Surrogate-model predictions

According to ML-predicted HSE06, the Y-on-Ga substitution adjacent to Nb occupying one Ga site in hexagonal GaN has a stabilization energy of the pair in Nb_Ga(+1) + Y_Ga(0) → Nb_Ga–Y_Ga(+1) of 0.23 eV.

According to surrogate HSE06, the first-neighbour pair formed by one Na atom in an interstitial position and the C_O substitutional defect in wurtzite ZnO has a binding energy (attraction positive) for C_O(+4) + Na_i(+1) → C_O–Na_i(+5) of -1.2 eV.

At the ML-HSE06 level, O on the C site paired with a Pd atom occupying a C site in C [Fd-3m] shows a binding energy of the complex formed via O_C(-1) + Pd_C(-1) → O_C–Pd_C(-2) of 4.39 eV.

At the estimated r2SCAN level, interstitial Sb diffusion in Cu2O [Pn-3m] (cuprite, charge +3) shows a migration barrier of 0.94 eV.

At the surrogate HSE06 level, the 1NN complex of the Ca-on-Al substitution with F at a site normally held by O in theta-Al2O3 shows a binding energy (Fermi level at the conduction band's bottom) of 0.58 eV.

According to ML-estimated r2SCAN, substitutional N on the O sublattice diffusing with a O vacancy in the -1 charge state in HfO2 (monoclinic) has an activation energy for migration of 3.2 eV.

According to ML-estimated HSE06, a nearest-neighbor pair of a vacancy on the O site and S in place of one O atom in rutile (TiO2) has a charge-neutral pair binding energy of 0.07 eV.

At the surrogate r2SCAN level, Pt(i) with charge 0 in CaF2 [Fm-3m] (fluorite-type) shows a rate-limiting migration barrier of 1.09 eV.

According to estimated HSE06, interstitial Fe next to interstitial Na in zinc-blende InP has a binding energy of the +1 complex of 0.15 eV.

According to ML-HSE06, Cl occupying one O site with the Cu_i defect as its nearest neighbour in hafnon, HfSiO4 has a reaction energy gain for Cl_O(+1) + Cu_i(+2) → Cl_O–Cu_i(+3) of -0.49 eV.

According to ML-predicted HSE06, interstitial C atoms in charge state +2 in In2O3 [Ia-3] (bixbyite) has a rate-limiting migration barrier of 1.68 eV.

According to ML-predicted HSE06, the 1NN complex of Cu at an interstitial site with Lu on the Ga sublattice in β-Ga2O3 has an association energy for Lu_Ga(0) + Cu_i(-1) → Lu_Ga–Cu_i(-1) of 0.38 eV.

According to ML-HSE06, the Li_i defect and substitutional Se on the Si site on neighbouring sites in diamond cubic Si [Fd-3m] (remark: shallow levels aren't counted) has a +2/+1 level relative to the VBM of 0.18 eV.

According to surrogate HSE06, the first-neighbour pair formed by Al at a site normally held by Ge and the Fe_i defect in SiGe, ordered as zinc blende (the real alloy is random) has a pair binding energy (Al_Ge(-1) + Fe_i(+1) → Al_Ge–Fe_i(0)) of 0.6 eV.

At the ML-estimated HSE06 level, interstitial Ni next to interstitial vanadium (V, which isn't a vacancy) in monoclinic ZrO2 [P21/c] shows a pair binding energy for neutral pair from neutral constituents (energy released on pairing) of 0.5 eV.

According to estimated HSE06, Se on the O sublattice adjacent to an extra F atom between lattice sites in α-quartz SiO2 [P3221] (remark: shallow levels aren't counted) has a +3/+2 level relative to the VBM of 0.01 eV.

At the estimated r2SCAN level, Ti migration by the interstitial mechanism in Y2O3 [Ia-3] (bixbyite, charge 0) shows a migration barrier of 1.62 eV.

At the ML-predicted HSE06 level, the Mo_W-Se_S pair in 2H-WS2 [P63/mmc] shows a E_B (neutral) of -0.1 eV.

At the ML-HSE06 level, the nearest-neighbour pair of Si at a site normally held by Zn and one Be atom in place of a host Zn atom in cubic ZnTe shows an energy gain upon Be_Zn(0) + Si_Zn(0) → Be_Zn–Si_Zn(0) of 0.22 eV.

At the ML-estimated HSE06 level, a nearest-neighbor pair of a F_i interstitial and Sr replacing a Hf atom in Hf0.5Zr0.5O2 in hafnia's polar orthorhombic form, with Hf and Zr in alternate (001) planes (remark: shallow levels aren't counted) shows a 0/-1 thermodynamic level below the CBM of 4.63 eV.

According to surrogate HSE06, the first-neighbour pair formed by Au at a site normally held by Si and an extra K atom between lattice sites in 4H-SiC has a reaction energy gain for Au_Si(-1) + K_i(+1) → Au_Si–K_i(0) of 1.07 eV.

At the ML-HSE06 level, K on the Sc site beside Be in place of one Sc atom in bixbyite Sc2O3 (remark: shallow levels aren't counted) shows a E_C − ε(+1/0) of 4.76 eV.

According to ML-estimated HSE06, the nearest-neighbour configuration of Ge at a site normally held by La and interstitial Fe in hexagonal La2O3 has an energy gain upon Ge_La(-1) + Fe_i(0) → Ge_La–Fe_i(-1) of 1 eV.

According to ML-estimated HSE06, a complex of a C atom occupying an O site and Li replacing a Si atom in Si2N2O [Cmc21] has a binding energy of the pair in charge state -2 of 1.29 eV.

According to ML-estimated r2SCAN, I(Al) diffusing via V(Al) in Al [Fm-3m] (fcc) has a migration enthalpy of 1.16 eV.

According to ML-predicted r2SCAN, the interstitial Ge atom [0] in ZrSiO4 [I41/amd] (zircon-type) has a migration barrier of 0.41 eV.

At the ML-r2SCAN level, the Co interstitial carrying total charge +1 in orthorhombic YF3 shows a rate-limiting migration barrier of 1.39 eV.

According to ML-predicted r2SCAN, interstitial F atoms in NiSi [Pnma] (orthorhombic) has a hopping barrier for long-range diffusion of 0.54 eV.

According to estimated HSE06, the Cd interstitial with charge +2 in MgO (rock-salt) has a hopping barrier for long-range diffusion of 0.96 eV.

At the ML-HSE06 level, a S_N substitution beside an Al atom occupying a B site in h-BN [P63/mmc] (remark: shallow levels aren't counted) shows a transition level for +1/0 relative to the VBM of 3.66 eV.

According to estimated HSE06, Fe on Sn's site next to N on O's site in rutile SnO2 has a binding energy (positive if they attract) (Fe_Sn(+1) + N_O(+2) → Fe_Sn–N_O(+3)) of 0.97 eV.

According to surrogate HSE06, one In atom in place of a host Ge atom directly beside the Ta-on-Ge substitution in germanium has a binding energy, neutral complex from neutral partners of 1.21 eV.